Surrogate-model predictions

At the ML-r²SCAN+rVV10 level, I4/mcm TiSb2(101) on I-4 BPO4(100) (remark: this method failed a lab check: work of separation) shows a separation work of 0.43 J/m2.
According to ML-r²SCAN+rVV10, the gallium oxide (100) (β-gallia type)–ruthenium aluminide (110) interface (remark: this method failed a lab check: a work of adhesion's change between two substrates) has an ideal work of separation (W_sep) of 1.15 J/m2.
According to ML-r²SCAN+rVV10, trigonal tantalum hemicarbide (0001) deposited on C15 NdPt2(100) has a separation work of 4.26 J/m2.
At the ML-r²SCAN+rVV10 level, Pm-3m ThRh3(110) on P63/mmc Pt2Si3(10-10) shows a separation work of 4.43 J/m2.
At the ML-r²SCAN+rVV10 level, rhombohedral LaCuO3(01-12) deposited on trigonal barium antimonate (10-12) (remark: this method failed a lab check: work of separation) shows a separation work of 1.48 J/m2.
At the ML-r²SCAN+rVV10 level, cubic indium phosphide (100) deposited on orthorhombic BaB2Se6(001) shows a separation work of 0.29 J/m2.
According to ML-r²SCAN+rVV10, Im-3m Nb(110) on Pm-3m CoGa(110) has a separation work of 4.22 J/m2.
At the ML-r²SCAN+rVV10 level, the MnP-type nickel germanide (111)–thallium(0001) interface (remark: this method has passed no lab check, and failed one on pairs that react) shows an ideal work of separation (W_sep) of 1.19 J/m2.
At the ML-r²SCAN+rVV10 level, P63/mmc Ru2B3(10-12) on I41/amd HfSiO4(110) (remark: this method failed a lab check: work of separation) shows a separation work of 1.19 J/m2.
At the ML-r²SCAN+rVV10 level, bcc tungsten(110) deposited on hexagonal titanium monoselenide (10-10) shows a separation work of 2.79 J/m2.
According to ML-r²SCAN+rVV10, orthorhombic cobalt monoboride (001) deposited on orthorhombic molybdenum diphosphide (010) has a separation work of 3.67 J/m2.
At the ML-r²SCAN+rVV10 level, hexagonal hafnium(0001) deposited on orthorhombic SRO(010) shows a separation work of 6.02 J/m2.
At the ML-r²SCAN+rVV10 level, orthorhombic vanadium monoboride (010) deposited on orthorhombic LaOS(201) (remark: this method failed a lab check: work of separation) shows a separation work of 2.36 J/m2.
At the ML-r²SCAN+rVV10 level, P6/mmm HfB2(10-11) on Pm-3m TmIn3(110) shows a separation work of 2.46 J/m2.
At the ML-r²SCAN+rVV10 level, V(110) on Zr-ended SrZrO3(101) (orthorhombic perovskite structure) (remark: this method failed a lab check: a work of adhesion's change between two substrates) shows an ideal work of separation (W_sep) of 2.19 J/m2.
At the ML-r²SCAN+rVV10 level, hexagonal magnesium diboride (10-11) deposited on cubic lanthanum monotelluride (100) shows a separation work of 1.64 J/m2.
According to ML-r²SCAN+rVV10, CsCl-type HoHg(110) deposited on cubic lithium antimonide (110) (remark: this method failed a lab check: work of separation) has a separation work of 1.35 J/m2.
According to ML-r²SCAN+rVV10, hexagonal BaAgSb(10-12) deposited on tetragonal zinc fluoride (100) has a separation work of 0.93 J/m2.
At the ML-r²SCAN+rVV10 level, tetragonal copper aluminum disulfide (101) deposited on hexagonal Ba4Ta2O9(0001) shows a separation work of 0.65 J/m2.
According to ML-r²SCAN+rVV10, cubic lanthanum(111) deposited on fcc aluminum(100) has a separation work of 2.27 J/m2.
At the ML-r²SCAN+rVV10 level, R-3m PdCoO2(0001) on I-42d SiO2(101) (remark: this method failed a lab check: work of separation) shows a separation work of 2.54 J/m2.
According to ML-r²SCAN+rVV10, hexagonal zinc(0001) deposited on marcasite-type copper diselenide (001) has a separation work of 0.96 J/m2.
At the ML-r²SCAN+rVV10 level, tetragonal barium peroxide (110) deposited on zinc-blende zinc telluride (111)B shows a separation work of 0.49 J/m2.
At the ML-r²SCAN+rVV10 level, cubic YMg(100) deposited on rhombohedral CaGa2As2(10-14) (remark: this method failed a lab check: work of separation) shows a separation work of 2.06 J/m2.